Surrogate-model predictions

Formula & Symmetry & Case & Functional & Remark & Result \\
\hline
4H-SiC & P6₃mc, #186 & Be_Si–Feᵢ & estimated HSE06 & shallow levels aren't counted & transition level ε(+/0) measured from the VBM 0.53 eV \\
wurtzite AlN & P6₃mc, #186 & As_N–Sc_Al & ML-HSE06 & - & pair binding energy for As_N⁺ + Sc_Al⁰ ⇌ (As_N-Sc_Al)⁺ (positive means attraction) 0.17 eV \\